Estimated by a model fitted to DFT

With surrogate HSE06, we obtain for Ga on C's site next to Si on C's site in C (Fd-3m) a binding energy Eb for (Ga_{C}-Si_{C})[+1] from Ga_{C}[+1] + Si_{C}[0] (energy cost of separating the pair) of 1.22 eV. With ML-HSE06, we obtain for the Ge-Ni pair (Ge_{Si}–Ni_{Si}) in silicon a binding energy Eb for EF = Ev + Eg/2 (energy cost of separating the pair) of 0.12 eV.